Values estimated by a neural network for possibly hypothetical materials.

[ML-DFT-r2SCAN] Dy3ThFe3 (space group R3m, #160), neutral vacant Dy site, Dy-rich conditions: defect formation energy = 2.06 eV
[ML-DFT-r2SCAN] Al2Si7O15 (space group C2/m, #12), neutral vacant O site, O-rich conditions: defect formation energy = 5.69 eV
[ML-DFT-r2SCAN] AlO (space group P41212, #92), neutral vacant O site, O-rich conditions: defect formation energy = 6.51 eV
[ML-r2SCAN+rVV10] Ag2LiAsTe4 (space group I-42m, #121), neutral vacant Te site, Te-rich conditions: defect formation energy = 0.84 eV